{"compound": "amorphous Si72Al28 oxynitride with 33% N", "method": "ML-r2SCAN+rVV10", "remark": "a learned potential made the glass", "Young's modulus [GPa]": 141}
{"compound": "melt-quenched amorphous GeO2-ZnO-SnO2-Al2O3 (molar ratio 61.7:17:14.9:6.4)", "method": "ML-r2SCAN+rVV10", "remark": "a learned potential made the glass", "Young's modulus [GPa]": 80}
{"compound": "melt-quenched amorphous In2O3-MgO (34.7 mol% MgO, balance In2O3)", "method": "ML-r2SCAN+rVV10", "remark": "a learned potential made the glass", "Young's modulus [GPa]": 112}
{"compound": "melt-quenched amorphous Bi38Sb25S20Si17", "method": "ML-r2SCAN+rVV10", "remark": "a learned potential made the glass", "Young's modulus [GPa]": 29.1}